Estimates for ideal, clean interfaces

ML-r2SCAN+rVV10 predicts that V(110) deposited on RuO2(101) (remark: this method has passed no lab check, and failed one on pairs that react) has a work of separation of 5.8 J/m².

ML-r2SCAN+rVV10 gives the NiSi(111) (Pnma)/Ga(001) (Cmce) interface a work of separation of 2.48 J/m².